Properties predicted by machine learning for known or invented materials (not calculations):

| crystal | symmetry | case | functional | result |
|---|---|---|---|---|
| RhBi/In₂AsP(001) Schottky contact | - | - | ML-r²SCAN | γ_int 0.46 J m⁻² |
| Cs2NaOsO6 | Fmm2 | (001) surface | ML-r²SCAN+U | surface energy per unit area 0.20 J m⁻² |